| Formula | Symmetry | Method | Interband ε2 at 1.5 eV |
|---|---|---|---|
| Mg6In5Al | Cmmm | ML-r²SCAN | 23.3 |